Machine-learning estimates, not calculations

| Compound | Symmetry | Case | Theory | Remark | Result |
|---|---|---|---|---|---|
| alpha-quartz SiO2 | P3221 | complex of a Cu_i interstitial and an extra, interstitial K atom | ML-HSE06 | shallow levels aren't counted | transition level for +3/+2 relative to the VBM 0.94 eV |
| diamond (C) | - | extra Ni atom between lattice sites paired with the S_C substitutional defect at nearest-neighbour distance | ML-estimated HSE06 | shallow levels aren't counted | transition level above valence band (+1/0) 2.85 eV |
| wurtzite GaN | - | As on N's site next to Cl on N's site | ML-predicted HSE06 | shallow levels aren't counted | location of ε(+2/0) above the valence band edge 2.99 eV |
| Si-I | - | Bi occupying one Si site in the first coordination shell of a single Li interstitial | ML-predicted HSE06 | shallow levels aren't counted | +1/0 charge-state transition energy above the VBM 0.94 eV |
| monoclinic HfO2 | - | Lu_Hf-Cr_i complex | ML-estimated HSE06 | shallow levels aren't counted | transition level above valence band (-2/-3) 5.67 eV |
| litharge-type SnO | - | C on Sn's site next to Ga on Sn's site | ML-predicted HSE06 | shallow levels aren't counted | ε(+1/-1) above the valence band maximum 0.47 eV |
| bixbyite Sc2O3 | - | S on O's site next to interstitial N | ML-predicted HSE06 | shallow levels aren't counted | +1/-1 charge-state transition energy above the VBM 2.98 eV |
| rock-salt MgO | - | Li on Mg's site next to N on O's site | ML-predicted HSE06 | shallow levels aren't counted | location of ε(+3/+2) above the valence band edge 0.55 eV |
| wurtzite ZnO | P63mc | Se_O-Mn_i complex | ML-estimated HSE06 | shallow levels aren't counted | ε(+3/+2) referenced to the valence band edge 0.64 eV |
| bulk hexagonal BN | - | Cu_B-Na_B pair | ML-predicted HSE06 | shallow levels aren't counted | thermodynamic +1/0 level above the valence band 0.45 eV |
| HfZrO4 | Pc | La atom occupying a Hf site paired with an O atom at an interstitial site, an ordered alloy | ML-predicted HSE06 | shallow levels aren't counted | transition level above valence band (+1/-1) 1.19 eV |
| rutile SnO2 | P42/mnm | nearest-neighbor pair of a missing O atom and I on the O site | surrogate HSE06 | shallow levels aren't counted | (+3/+1) level measured from the valence band maximum 2 eV |
| alpha-Al2O3 | - | C at a site normally held by Al and the As_Al substitutional defect on neighbouring sites | ML-estimated HSE06 | shallow levels aren't counted | -1/-3 level, VBM-referenced 5.81 eV |
| molybdenite (MoS2) | P63/mmc | single In atom replacing Mo directly beside the Zr_Mo substitutional defect | estimated HSE06 | shallow levels aren't counted | thermodynamic -1/-2 level above the valence band 0.21 eV |
| monoclinic Ga2O3 | - | nearest-neighbour pair of the Na interstitial and the N interstitial | ML-predicted HSE06 | shallow levels aren't counted | ε(+2/+1) above the valence band maximum 1.96 eV |
| anatase TiO2 | - | P on the O site beside a Ga atom occupying a Ti site | ML-predicted HSE06 | shallow levels aren't counted | energy of the +6/+4 transition above the valence band top 1.82 eV |